Estimates for ideal, clean interfaces

1. monoclinic Pt3Si(110)/fcc Cu(100): ML-r2SCAN+rVV10 work of separation 3.5 J/m²
2. hexagonal Ru(10-10)/rhombohedral NaYS2(10-14): ML-r2SCAN+rVV10 (remark: this method failed a lab check: work of separation) work of separation 1.6 J/m²
3. Pm-3m VTc(100) on Pm-3m TmTl(100): ML-r2SCAN+rVV10 work of separation 3.4 J/m²
4. P6/mmm NdGa2(0001) on P-6m2 MoP(0001): ML-r2SCAN+rVV10 work of separation 3.6 J/m²
5. I4/mmm ZrAl3(001) on Fm-3m LuS(100): ML-r2SCAN+rVV10 work of separation 1.6 J/m²
6. Zn(0001) on S-terminated 211 MAX-type Ti2SC(0001): ML-r2SCAN+rVV10 (remark: this method has passed no lab check, and failed one on pairs that react) work of separation 1 J/m²
7. hexagonal Hf(10-10)/columbite-type MgNb2O6(110): ML-r2SCAN+rVV10 (remark: this method failed a lab check: work of separation) work of separation 3.1 J/m²
8. rhombohedral LiPb(10-11)/cubic ScB12(110): ML-r2SCAN+rVV10 work of separation 2.3 J/m²
9. orthorhombic YGe3(010)/tetragonal InGaP2(001) [zincblende (100)]: ML-r2SCAN+rVV10 (remark: this method failed a lab check: work of separation) work of separation 2.2 J/m²
10. body-centered cubic Li(110)/orthorhombic V2B3(010): ML-r2SCAN+rVV10 work of separation 2.5 J/m²
11. cubic ScSe(100)/cubic AlAs(100): ML-r2SCAN+rVV10 (remark: this method failed a lab check: work of separation) work of separation 1.3 J/m²
12. cubic InAs(100)/skutterudite IrAs3(100): ML-r2SCAN+rVV10 work of separation 1.8 J/m²